# Output of a DFT surrogate (not first-principles results)

[ML-r2SCAN+U] SrCaCoSbO6 (P-1): me* = 11.6 m₀
[ML-r²SCAN] CsBa2H3P2O8F2 (C2/m): me* = 0.51 m₀
[ML-r²SCAN] Ca2HfMoO6 (P1): me* = 3.4 m₀
[ML-r²SCAN] Rb8NaAlGe3F24 (C2/c): me* = 0.64 m₀
[ML-r²SCAN] lead scandium antimonate (Pb2ScSbO6) (Imm2): me* = 0.41 m₀
[ML-r2SCAN+rVV10] Ge3PH9 (P21/c): me* = 0.85 m₀
[ML-r2SCAN+rVV10] K4IBrCl2 (I-4): me* = 0.42 m₀
[ML-r²SCAN] LaSc3S6 (P21/m): me* = 0.86 m₀
[ML-HSE06 with spin-orbit coupling where it matters, over all directions] Na2BeGeSe4 (P2/c): me* = 0.67 m₀
[ML-r2SCAN+rVV10] Cs6Ba2GaSiGe2S12 (C2/m): me* = 2.73 m₀
[ML-r2SCAN+U] C3H3LiMnO6 (P21): me* = 12.7 m₀
[ML-r²SCAN] BaRhTaO6 (P-1): me* = 12.5 m₀
[ML-r2SCAN+U] ZrFe2GeAs4O16 (P2_1/c): me* = 0.52 m₀
[ML-r²SCAN] Li3WO4 (C2/m): me* = 3.3 m₀
[ML-r²SCAN] Sm6N3S4I (Pnma): me* = 1.50 m₀
[ML-r2SCAN+rVV10] Rb3YIn2S6 (P-1): me* = 0.40 m₀